At the ML-r²SCAN+U level, LiMg₃Ti₇PO₁₆ (#1) shows an electron mass (along c) of 6.4 m_e.
At the ML-DFT (r2SCAN) level, K₂SrCeF₈ (#119) shows an electron mass (along c) of 46 m_e.
At the ML-r²SCAN+rVV10 level, Cs4TeSe (P4/mmm) shows an electron mass (along c) of 0.35 m_e.
According to ML-r²SCAN+rVV10, Rb8BeZn3Se8 (Pc) has an electron mass (along c) of 0.31 m_e.